At the ML-r2SCAN with HSE06 band edges level, N_O in orthorhombic SrBi2Nb2O9 (under the most favorable growth conditions for the defect) (remark: further charges may be stable) shows a defect formation energy E^f for a mid-gap Fermi level of 3.38 eV.